Within ML-r2SCAN+rVV10 with HSE06 band edges, the ML bismuth telluride/lead(100) interface (remark: this method failed a lab check) is found to have a Schottky barrier Φ_n of -0.7 eV.
Within ML-r2SCAN+rVV10 with HSE06 band edges, the ML tin disulfide/Ti2CCl2 interface (remark: this method failed a lab check) is found to have a Schottky barrier Φ_n of 0.3 eV.
the ML MoSSe (Se side down)/rhodium ditelluride interface was studied in ML-r2SCAN+rVV10 with HSE06 band edges (remark: this method failed a lab check), where its Schottky barrier Φ_n equals 1.2 eV.
Within ML-r2SCAN+rVV10 with HSE06 band edges, the ML indium monoselenide/ruthenium(10-10) interface (remark: this method failed a lab check) is found to have a Schottky barrier Φ_n of 1.0 eV.
Within ML-r2SCAN+rVV10 with HSE06 band edges, the ML gallium telluride/tin(100) interface (remark: this method failed a lab check) is found to have a Schottky barrier Φ_n of 0.6 eV.
Within ML-r2SCAN+rVV10 with HSE06 band edges, the ML tin disulfide/purple plague (111) interface (remark: this method failed a lab check) is found to have a Schottky barrier Φ_n of 0.4 eV.
Within ML-r2SCAN+rVV10 with HSE06 band edges, the ML zirconium disulfide/purple plague (111) interface (remark: this method failed a lab check) is found to have a Schottky barrier Φ_n of 0.4 eV.
Within ML-r2SCAN+rVV10 with HSE06 band edges, the ML α-In2Se3 (octahedral indium down)/cobalt(0001) interface (remark: this method failed a lab check) is found to have a Schottky barrier Φ_n of -0.3 eV.
Within ML-r2SCAN+rVV10 with HSE06 band edges, the ML gallium(II) sulfide/vanadium(110) interface (remark: this method failed a lab check) is found to have a Schottky barrier Φ_n of 1.5 eV.
the ML zirconium diselenide/rhodium(111) interface was studied in ML-r2SCAN+rVV10 with HSE06 band edges (remark: this method failed a lab check), where its Schottky barrier Φ_n equals 0.4 eV.
Within ML-r2SCAN+rVV10 with HSE06 band edges, the ML zirconium disulfide/yttrium(10-10) interface (remark: this method failed a lab check) is found to have a Schottky barrier Φ_n of 0.5 eV.
monolayer WSSe (S side down) on Ir(100) was studied in ML-r2SCAN+rVV10 with HSE06 band edges (remark: this method failed a lab check), where its Schottky barrier Φ_n equals 0.8 eV.
the ML molybdenum diselenide/titanium diselenide interface was studied in ML-r2SCAN+rVV10 with HSE06 band edges (remark: this method failed a lab check), where its Schottky barrier Φ_n equals 1.5 eV.
the ML α-In2Se3 (tetrahedral indium down)/platinum ditelluride interface was studied in ML-r2SCAN+rVV10 with HSE06 band edges (remark: this method failed a lab check), where its Schottky barrier Φ_n equals 0.4 eV.
monolayer WS2 on Sb(0001) was studied in ML-r2SCAN+rVV10 with HSE06 band edges (remark: this method failed a lab check), where its Schottky barrier Φ_n equals 0.4 eV.
monolayer h-BN on Ta(111) was studied in ML-r2SCAN+rVV10 with HSE06 band edges (remark: this method failed a lab check), where its Schottky barrier Φ_n equals 1.5 eV.
the ML tungsten diselenide/zirconium silicon telluride interface was studied in ML-r2SCAN+rVV10 with HSE06 band edges (remark: this method failed a lab check), where its Schottky barrier Φ_n equals 1.4 eV.
the ML α-In2Se3 (tetrahedral indium down)/Ti2CCl2 interface was studied in ML-r2SCAN+rVV10 with HSE06 band edges (remark: this method failed a lab check), where its Schottky barrier Φ_n equals 0.7 eV.
Within ML-r2SCAN+rVV10 with HSE06 band edges, the ML zirconium disulfide/vanadium nitride (100) interface (remark: this method failed a lab check) is found to have a Schottky barrier Φ_n of 0.3 eV.
Within ML-r2SCAN+rVV10 with HSE06 band edges, the ML antimonene/molybdenum(111) interface (remark: this method failed a lab check) is found to have a Schottky barrier Φ_n of 1.0 eV.
monolayer PtTe2 on Ni(100) was studied in ML-r2SCAN+rVV10 with HSE06 band edges (remark: this method failed a lab check), where its Schottky barrier Φ_n equals 1.0 eV.
Within ML-r2SCAN+rVV10 with HSE06 band edges, monolayer SnSe on ZrN(100) (remark: this method failed a lab check) is found to have a Schottky barrier Φ_n of 0.2 eV.
Within ML-r2SCAN+rVV10 with HSE06 band edges, the ML MoSSe (Se side down)/thallium(0001) interface (remark: this method failed a lab check) is found to have a Schottky barrier Φ_n of 0.5 eV.
the ML tin disulfide/rhenium(0001) interface was studied in ML-r2SCAN+rVV10 with HSE06 band edges (remark: this method failed a lab check), where its Schottky barrier Φ_n equals 0.8 eV.
monolayer GaTe on NbN(100) was studied in ML-r2SCAN+rVV10 with HSE06 band edges (remark: this method failed a lab check), where its Schottky barrier Φ_n equals 0.3 eV.
the ML MoSi2N4/nickel(100) interface was studied in ML-r2SCAN+rVV10 with HSE06 band edges (remark: this method failed a lab check), where its Schottky barrier Φ_n equals 0.0 eV.
monolayer GaS on AuAl2(111) was studied in ML-r2SCAN+rVV10 with HSE06 band edges (remark: this method failed a lab check), where its Schottky barrier Φ_n equals 0.6 eV.
Within ML-r2SCAN+rVV10 with HSE06 band edges, the ML gallium telluride/bismuth(01-12) interface (remark: this method failed a lab check) is found to have a Schottky barrier Φ_n of 0.6 eV.
the ML bismuth oxychloride/palladium(110) interface was studied in ML-r2SCAN+rVV10 with HSE06 band edges (remark: this method failed a lab check), where its Schottky barrier Φ_n equals 0.0 eV.
Within ML-r2SCAN+rVV10 with HSE06 band edges, the ML phosphorene/niobium disulfide interface (remark: this method failed a lab check) is found to have a Schottky barrier Φ_n of 1.3 eV.
monolayer α-In2Se3 (tetrahedral In down) on Ti3C2Cl2 was studied in ML-r2SCAN+rVV10 with HSE06 band edges (remark: this method failed a lab check), where its Schottky barrier Φ_n equals 0.6 eV.
Within ML-r2SCAN+rVV10 with HSE06 band edges, monolayer MoTe2 on Pt(111) (remark: this method failed a lab check) is found to have a Schottky barrier Φ_n of 0.9 eV.